## AgZnGaS3 (#21), As substitutional on S (As_S)
ML-hybrid DFT (HSE06) results
remark: further charges may be stable
ε(0/-1) − Ev: 1.04 eV

## strontium zirconium oxide (SrZrO3) (#62), Zr interstitial (Zr_i)
ML-hybrid DFT (HSE06) results
remark: further charges may be stable
ε(0/-1) − Ev: 5.09 eV